Machine-learning estimates, not calculations

| Formula | Method | Remark | Work of separation [J/m²] |
|---|---|---|---|
| ScAl3(100) grown on HoAs(100) | estimated r²SCAN+rVV10 | - | 1.8 |
| Fd-3m LaPt2(110) on Ibam V6Si5(011) | estimated r²SCAN+rVV10 | - | 3 |
| LaRh(010) grown on Ti2AlN(10-10) | estimated r²SCAN+rVV10 | - | 1.5 |
| MnO2(100) grown on DyNiSb(100) | estimated r²SCAN+rVV10 | - | 2.6 |
| TiB(210) grown on NbAu2(10-10) | estimated r²SCAN+rVV10 | - | 4.4 |
| Cd(0001) on YSi(111) (CrB structure) | estimated r²SCAN+rVV10 | this method has passed no lab check, and failed one on pairs that react | 1.3 |
| Mo(110) grown on La2BiO2(103) | estimated r²SCAN+rVV10 | - | 2 |
| Pm-3m TbHg(111) on Cmcm BaPd(010) | estimated r²SCAN+rVV10 | - | 1.4 |